Estimated by a model fitted to DFT

With ML-HSE06, we obtain for Ca replacing a Hf atom paired with Mn substituting for Hf in monoclinic HfO2 (remark: shallow levels aren't counted) a thermodynamic charge transition level (-1/-2) from the valence band of 1.6 eV.